Estimated by a model fitted to DFT

monoclinic HfO2, nearest-neighbor pair of Sn in place of one Hf atom and a Re_Hf substitution; ML-estimated HSE06; binding energy associated with Re_Hf(-1) + Sn_Hf(-2) → Re_Hf–Sn_Hf(-3) -0.19 eV
α-Al2O3, interstitial Na atom paired with a single Mn interstitial at nearest-neighbour distance; estimated HSE06; binding energy with the Fermi level at mid-gap -0.12 eV
alpha-GaN, one P atom in place of a host N atom directly beside the Mn interstitial; ML-estimated HSE06; binding energy for P_N(0) + Mn_i(0) → P_N–Mn_i(0) 0.21 eV